Compound	Functional	Remark	Static k value
a-(SnO2)0.851(Ga2O3)0.126(In2O3)0.023	ML-DFT (r2SCAN)	a learned potential made the glass	14.2
amorphous Si95Pb5 oxynitride with 66% N	ML-DFT (r2SCAN)	a learned potential made the glass	7.8